Surrogate-model predictions

estimated r2SCAN gives the -1 state of Mn on the C site paired with a C vacancy in SiC [F-43m] (3C) a kinetic barrier to long-range diffusion of 4.51 eV.
surrogate HSE06 predicts that the Ca-on-Hf substitution as a nearest neighbour of the Li_Hf substitutional defect in baddeleyite-type HfO2 has a binding energy of the complex formed via Ca_Hf(-2) + Li_Hf(0) → Ca_Hf–Li_Hf(-2) of 1.07 eV.
estimated HSE06 predicts that the As_Zr-Be_Zr complex in monoclinic ZrO2 has a complex binding energy, As_Zr(-1) + Be_Zr(-2) → As_Zr–Be_Zr(-3) of 0.17 eV.